Estimates, from a fitted model

Columns: ML-estimated highest zone-center phonon frequency [cm⁻¹]; ML-estimated modulus of rigidity [GPa]; ML-estimated Debye temperature Θ_D [kelvin]; ML-estimated volume per atom [Å³ per atom]; ML-estimated linear thermal expansion coefficient [10⁻⁶/K]
Ca$_{10}$Nb$_{6}$O$_{25}$ [P-6, #174] | 830, 59, 490, 13.05, 11.3
Ba$_{4}$MgTa$_{2}$TiO$_{12}$ | 810, 90, 430, 13.53, 9.4
AgReSe4 | 280, 19, 170, 22.0, 13.7
TmP | 240, 66, 350, 21.8, 9.8
Sr$_{3}$Al$_{2}$MoO$_{9}$ | 810, 100, 570, 11.52, 9.7
Mg$_{0.67}$Fe$_{0.33}$O | 510, 90, 700, 9.76, 11.0
CuPb4ClO4 | 630, 16, 160, 20.4, 16.9
MgFeYO$_{4}$ | 690, 71, 570, 11.79, 8.3
FMnO3RbSi | 1000, 34, 410, 14.54, 13.0
Li$_{2}$CuS$_{2}$O$_{8}$ | 1300, 25, 410, 11.53, 15.3
La$_{3}$Co$_{4}$Sn$_{4}$ | 230, 42, 280, 21.7, 13.0
K$_{6}$BaNaN$_{3}$ | 420, 10, 210, 27.2, 31.6
Pb$_{0.98}$Mn$_{0.02}$S | 72, 29, 190, 26.0, 20.4
Na3TaCu2O6 | 710, 51, 400, 11.38, 14.4
Nd$_{3}$In$_{0.75}$N$_{0.25}$C | 390, 46, 260, 24.9, 8.6
Ge$_{0.97}$Sb$_{0.03}$ | 290, 43, 340, 23.1, 7.1
Rb1.6K0.4PbCl6 | 300, 5.8, 140, 30.1, 38.4
NdTlSe$_{7}$P$_{2}$ | 450, 12, 170, 26.9, 15.3
Rb$_{2}$ReBr$_{6}$ [Fm-3m, #225] | 240, 7.1, 120, 32.5, 34.8
CsBaPbI5 | 120, 6.1, 99, 47.0, 32.9
P$_{0.84}$Al$_{1.16}$O$_{3}$ | 1100, 37, 520, 12.55, 9.8
NbMn$_{1.75}$Fe$_{0.25}$ | 350, 90, 420, 13.77, 11.9
CdMoO6Zn2 | 830, 36, 350, 12.64, 9.5
Cs$_{2}$SiWO$_{6}$ | 1100, 22, 240, 17.81, 17.1